Compound  Functional  Remark  Static k value
amorphous hafnium yttrium silicon oxynitride (Y/(Hf+Y+Si) = 0.41, Si/(Hf+Y+Si) = 0.03, N/(N+O) = 0.08)  ML-DFT (r2SCAN)  a learned potential made the glass  19.4
a-Ti$_{0.7}$Bi$_{0.2}$W$_{0.1}$O$_{2}$  ML-DFT (r2SCAN)  a learned potential made the glass  30.0
amorphous silicon aluminum oxynitride (Al/(Si+Al) = 0.11, N/(N+O) = 0.54)  ML-DFT (r2SCAN)  a learned potential made the glass  6.84
amorphous Al70Y18Hf12 oxide  ML-DFT (r2SCAN)  a learned potential made the glass  11.7